Compound; Symmetry; System; Method; Remark; Result
largely disordered Zr3Hf/ZrO2 gate stack; -; -; ML-r2SCAN; a learned potential made the glass; unrelaxed work of separation 4.56 J/m²
amorphous Fe61B34C5; -; -; ML-r2SCAN; a learned potential made the glass; density 6.95 g/cm³
triclinic I3Mn2O5Sb3; P-1; -; ML-r2SCAN+U+rVV10; -; hole mass 4.2 m_e
Lu2Pt2In; P4/mbm; (100) surface; an ML model of the study of adsorption in HSE06 (starting from r2SCAN's structures); -; adsorption energy of CO by HSE06 -1.31 eV
amorphous Zn0.61Bi0.24Si0.15O1.27; -; -; ML-r2SCAN+rVV10; a learned potential made the glass; density 6.19 g/cm³
Zr8C2O3; C2/m; -; ML-r2SCAN; -; phonon-limited resistivity at 300 K 89 μΩ cm
ML ZrSe2 supported on TaC(100); -; -; ML-r2SCAN+rVV10; -; unrelaxed work of separation 1.03 J/m²
WC contact to Ge(111); -; -; ML-r2SCAN; -; interface energy 2.55 J/m²
amorphous Ge0.51Te0.45Se0.04; -; -; ML-r2SCAN+rVV10; a learned potential made the glass; Young's modulus 30.7 GPa
amorphous Zr0.64Hf0.2Y0.16O1.92; -; -; ML-r2SCAN+rVV10; a learned potential made the glass; density 6.28 g/cm³
tetragonal CuNb14Sc; P4/mmm; -; ML-r2SCAN; -; estimated band gap 0.00 eV
monoclinic AgInSr4; P21/m; (001) facet; ML-RPBE; -; adsorption energy of N by RPBE -0.63 eV
trigonal AcLuO3; P-3m1; (0001) facet; ML-r2SCAN; -; adsorption energy of NH3 by r2SCAN -0.82 eV
amorphous hafnium tungsten oxynitride (W/(Hf+W) = 0.05, N/(N+O) = 0.17); -; -; ML-r2SCAN; a learned potential made the glass; static dielectric constant 21.1
tetragonal potassium lanthanum fluoride; I41/amd; K(La) defect, optimal growth conditions for forming the defect; ML-r2SCAN with HSE06 band edges; further charges may be stable; formation energy with Fermi level in mid gap -1.18 eV
tetragonal Al3Cu2Mn; P4/mmm; -; ML-r2SCAN; -; bulk modulus 119 GPa